Surrogate-model predictions

estimated HSE06 hybrid DFT run on beta-Ga2O3 (C2/m), W on Ga's site next to interstitial Ga finished: complex binding energy (W_Ga[0] + Ga_i[+1] + e⁻ ⇌ (W_Ga-Ga_i)[0], > 0 is attractive) = 1.05 eV
ML-estimated HSE06 hybrid DFT run on sapphire (aluminum(III) oxide), substitutional selenium impurity at the oxygen site complexed with a substitutional zirconium impurity at the aluminum site finished: complex binding energy (Fermi energy at mid-gap, > 0 is attractive) = 0.21 eV
ML-HSE06 hybrid DFT run on 4H-SiC (P63mc), Lu on C's site next to Sc on Si's site finished: complex binding energy (neutral pair from neutral constituents, > 0 is attractive) = 2.39 eV
estimated HSE06 hybrid DFT run on gallium monoarsenide (GaAs), substitutional beryllium impurity at the gallium site complexed with an interstitial vanadium atom finished: complex binding energy (Fermi energy at the conduction band edge, > 0 is attractive) = 0.35 eV
surrogate HSE06 hybrid DFT run on m-hafnium(IV) oxide, substitutional indium impurity at the hafnium site complexed with a substitutional lanthanum impurity at the hafnium site finished: complex binding energy (In_Hf[-1] + La_Hf[-1] ⇌ (In_Hf-La_Hf)[-2], > 0 is attractive) = -0.06 eV
ML-estimated HSE06 hybrid DFT run on indium gallium zinc oxide (InGaZnO4) (P2/m), oxygen-on-gallium antisite complexed with a substitutional tin impurity at the indium site, chemically ordered alloy finished: complex binding energy (O_Ga[+2] + Sn_In[+1] ⇌ (O_Ga-Sn_In)[+3], > 0 is attractive) = -0.56 eV
surrogate HSE06 hybrid DFT run on tungstenite (tungsten(IV) sulfide) (P6_3/mmc), substitutional calcium impurity at the tungsten site complexed with a substitutional phosphorus impurity at the tungsten site finished: complex binding energy (neutral pair from neutral constituents, > 0 is attractive) = 0.93 eV
ML-estimated HSE06 hybrid DFT run on CuAu-I ordered In0.5Ga0.5As, substitutional sodium impurity at the indium site complexed with a substitutional zinc impurity at the gallium site, chemically ordered alloy finished: complex binding energy (Na_In[0] + Zn_Ga[-1] ⇌ (Na_In-Zn_Ga)[-1], > 0 is attractive) = 0.1 eV
ML-predicted HSE06 hybrid DFT run on zircon-type ZrSiO4, substitutional lithium impurity at the zirconium site complexed with an oxygen vacancy defect finished: complex binding energy (Li_Zr[-3] + Vac_O[0] ⇌ (Li_Zr-Vac_O)[-3], > 0 is attractive) = 0.4 eV
surrogate HSE06 hybrid DFT run on bixbyite yttrium sesquioxide, yttrium vacancy defect complexed with an interstitial chlorine atom finished: complex binding energy (Vac_Y[-3] + Cl_i[-1] ⇌ (Vac_Y-Cl_i)[-4], > 0 is attractive) = -0.14 eV
ML-estimated HSE06 hybrid DFT run on aluminium nitride (AlN), substitutional tungsten impurity at the aluminum site complexed with a substitutional zirconium impurity at the aluminum site finished: complex binding energy (W_Al[0] + Zr_Al[+1] ⇌ (W_Al-Zr_Al)[+1], > 0 is attractive) = 0.49 eV
surrogate HSE06 hybrid DFT run on rutile GeO2 (P42/mnm), C on Ge's site next to P on Ge's site finished: complex binding energy (C_Ge[+1] + P_Ge[+1] ⇌ (C_Ge-P_Ge)[+2], > 0 is attractive) = 0.4 eV
ML-predicted HSE06 hybrid DFT run on molybdenite (moly disulfide) (P6_3/mmc), substitutional sodium impurity at the molybdenum site complexed with a substitutional tantalum impurity at the molybdenum site finished: complex binding energy (Na_Mo[-2] + Ta_Mo[-1] ⇌ (Na_Mo-Ta_Mo)[-3], > 0 is attractive) = -0.65 eV
ML-estimated HSE06 hybrid DFT run on wurtzite GaN (P63mc), Sn on Ga's site next to Y on Ga's site finished: complex binding energy (Sn_Ga[+1] + Y_Ga[0] ⇌ (Sn_Ga-Y_Ga)[+1], > 0 is attractive) = -0.03 eV
ML-predicted HSE06 hybrid DFT run on zinc monoxide (ZnO), substitutional boron impurity at the zinc site complexed with a substitutional sulfur impurity at the oxygen site finished: complex binding energy (neutral pair from neutral constituents, > 0 is attractive) = 0.39 eV
ML-HSE06 hybrid DFT run on germanium (Ge), arsenic on a lattice site complexed with yttrium on a lattice site finished: complex binding energy (As_Ge[+1] + Y_Ge[-1] ⇌ (As_Ge-Y_Ge)[0], > 0 is attractive) = 0.8 eV
surrogate HSE06 hybrid DFT run on monoclinic ZrO2 (P21/c), interstitial C next to interstitial F finished: complex binding energy (C_i[+2] + F_i[-1] ⇌ (C_i-F_i)[+1], > 0 is attractive) = 1.21 eV
ML-estimated HSE06 hybrid DFT run on h-BN (P63/mmc), Hf on B's site next to Na on B's site finished: complex binding energy (neutral pair from neutral constituents, > 0 is attractive) = 4.25 eV
ML-estimated HSE06 hybrid DFT run on ordered Hf0.5Zr0.5O2 (Pc), substitutional rhenium impurity at the zirconium site complexed with an interstitial manganese atom, chemically ordered alloy finished: complex binding energy (Re_Zr[+1] + Mn_i[0] ⇌ (Re_Zr-Mn_i)[+1], > 0 is attractive) = 0.78 eV
surrogate HSE06 hybrid DFT run on romarchite (tin(II) oxide), substitutional titanium impurity at the tin site complexed with an interstitial copper atom finished: complex binding energy (Ti_Sn[0] + Cu_i[+1] ⇌ (Ti_Sn-Cu_i)[+1], > 0 is attractive) = 0.15 eV
estimated HSE06 hybrid DFT run on low quartz (silicon(IV) oxide), substitutional carbon impurity at the silicon site complexed with a substitutional sodium impurity at the silicon site finished: complex binding energy (C_Si[0] + Na_Si[-3] ⇌ (C_Si-Na_Si)[-3], > 0 is attractive) = 1.12 eV
ML-estimated HSE06 hybrid DFT run on rutile titanium(IV) oxide (P4_2/mnm), substitutional fluorine impurity at the oxygen site complexed with an interstitial chlorine atom finished: complex binding energy (F_O[+1] + Cl_i[0] ⇌ (F_O-Cl_i)[+1], > 0 is attractive) = 0.1 eV
ML-predicted HSE06 hybrid DFT run on hexagonal lanthanum sesquioxide, substitutional titanium impurity at the lanthanum site complexed with an interstitial sodium atom finished: complex binding energy (Ti_La[-1] + Na_i[0] ⇌ (Ti_La-Na_i)[-1], > 0 is attractive) = 0.48 eV
estimated HSE06 hybrid DFT run on elemental silicon (Si), nickel on a lattice site complexed with tin on a lattice site finished: complex binding energy (Ni_Si[+1] + Sn_Si[0] ⇌ (Ni_Si-Sn_Si)[+1], > 0 is attractive) = 0.3 eV